Surrogate-model predictions

{"compound": "zinc-blende GaAs", "system": "Cl substituting for As immediately neighbouring a single Ga vacancy", "method": "ML-predicted HSE06", "remark": "shallow levels aren't counted", "transition level below conduction band (0/-1) [eV]": 1.09}
{"compound": "diamond-cubic Ge", "space_group": "Fd-3m", "system": "interstitial Co paired with a single C interstitial at nearest-neighbour distance", "method": "ML-HSE06", "remark": "shallow levels aren't counted", "transition level below conduction band (0/-1) [eV]": 0}
{"compound": "silicon", "system": "F on Si's site next to Li on Si's site", "method": "estimated HSE06", "remark": "shallow levels aren't counted", "charge transition level (+2/+1) below the conduction band minimum [eV]": 0.76}
{"compound": "HfO2", "space_group": "Pca21", "system": "As on Hf's site next to Te on O's site", "method": "surrogate HSE06", "remark": "shallow levels aren't counted", "E_C − ε(-3/-5) [eV]": 0.17}
{"compound": "4H-SiC", "system": "nearest-neighbor pair of arsenic substituting for silicon and aluminum replacing a carbon atom", "method": "ML-predicted HSE06", "remark": "shallow levels aren't counted", "charge transition level (+1/0) below the conduction band minimum [eV]": 2.23}
{"compound": "bulk 2H-WSe2", "system": "Mo substituting for W beside a La_W substitution", "method": "ML-HSE06", "remark": "shallow levels aren't counted", "E_C − ε(+1/0) [eV]": 1.32}
{"compound": "wurtzite BeO", "system": "Co at an interstitial site paired with the O monovacancy at nearest-neighbour distance", "method": "ML-HSE06", "remark": "shallow levels aren't counted", "E_C − ε(+4/+3) [eV]": 7.46}
{"compound": "monoclinic ZrO2", "system": "nearest-neighbor pair of Re substituting for Zr and Be at a Zr site", "method": "ML-estimated HSE06", "remark": "shallow levels aren't counted", "-1/-2 level below the conduction band minimum [eV]": 1.07}
{"compound": "wurtzite GaN", "system": "Ga at an interstitial site and a single Se atom replacing N on neighbouring sites", "method": "ML-estimated HSE06", "remark": "shallow levels aren't counted", "energy of the +2/+1 transition below the conduction band bottom [eV]": 0.14}
{"compound": "fluorite CaF2", "system": "vacancy on the F site beside Cl in place of one F atom", "method": "ML-estimated HSE06", "remark": "shallow levels aren't counted", "+1/0 thermodynamic level below the CBM [eV]": 1.55}
{"compound": "cubic Sc2O3", "space_group": "Ia-3", "system": "Co_i-H_i complex", "method": "ML-estimated HSE06", "remark": "shallow levels aren't counted", "transition level below conduction band (-1/-2) [eV]": 0.14}
{"compound": "quartz-type GeO2", "system": "C_O-Lu_Ge complex", "method": "surrogate HSE06", "remark": "shallow levels aren't counted", "ε(+1/0) measured down from the conduction band edge [eV]": 2.13}
{"compound": "beta-Ga2O3", "space_group": "C2/m", "system": "Li_i interstitial beside interstitial hydrogen", "method": "surrogate HSE06", "remark": "shallow levels aren't counted", "E_C − ε(+2/0) [eV]": 0.12}
{"compound": "α-Al2O3", "space_group": "R-3c", "system": "nearest-neighbour pair of one Sr atom in place of a host Al atom and the In_Al substitutional defect", "method": "ML-HSE06", "remark": "shallow levels aren't counted", "distance of the 0/-1 level below the conduction band [eV]": 6.86}
{"compound": "anatase TiO2", "space_group": "I41/amd", "system": "nearest-neighbor pair of Sn in place of one Ti atom and substitutional Al on the Ti sublattice", "method": "ML-predicted HSE06", "remark": "shallow levels aren't counted", "ε(0/-1) measured down from the conduction band edge [eV]": 2.87}
{"compound": "HfZrO4", "space_group": "Pc", "system": "interstitial O with interstitial N as its nearest neighbour, an ordered alloy", "method": "ML-predicted HSE06", "remark": "shallow levels aren't counted", "distance of the -1/-3 level below the conduction band [eV]": 2.66}